orthorhombic SrCaZnAsN (010) surface (Cmc2₁), from the bulk band edges / ML-HSE06 hybrid DFT / ionization energy 2.61 eV
tetragonal CuMn₂InS₄ (I4̄2m), at 300 kelvin / ML-r2SCAN+rVV10 / lattice contribution to thermal conductivity in the isotopically pure limit 8.1 W m-1 K-1
orthorhombic Ti₂Fe₃Sn₂O₁₃ (Pmn2₁), at 300 kelvin / ML-r2SCAN meta-GGA / lattice contribution to thermal conductivity in the isotopically pure limit 5.4 W m-1 K-1
Y2AlCr2F15 (R-3), neutral Al vacancy, Al-rich / ML-r2SCAN meta-GGA / formation energy E_f 13.97 eV
orthorhombic BaSrIn₂Se₅ (Pbca) / ML-r2SCAN+rVV10 / m_e* 0.28 m0
Hg in Ni at 600 K / ML-r2SCAN meta-GGA / ΔG_seg (bulk → GB) -0.80 eV
monoclinic Sr₈Ti₃GePt₈ (P2₁/m), neutral missing Ge atom, germanium chemical potential at its upper limit / ML-r2SCAN meta-GGA / formation energy E_f 2.36 eV
BaGd4MgSi6O20 (P21/m), Ba on Gd's site / ML-r2SCAN with HSE06 band edges (remark: further charges may be stable) / (−/0) level relative to the valence band maximum 1.46 eV
monoclinic Pd₂InF₇ (P2₁/c) / ML-r2SCAN meta-GGA / electronic contribution to the dielectric constant 3.19
orthorhombic BiSbO₂S (010) surface (Pnma) / ML-r2SCAN+rVV10 / ionization energy 5.38 eV
HfN(100) on cubic La₂O₃(110) / ML-r2SCAN+rVV10 (remark: this method failed a lab check) / W_sep 1.39 J/m2
HfNi2Ga on InAs(110) / ML-r2SCAN meta-GGA / γ_int 0.53 J/m2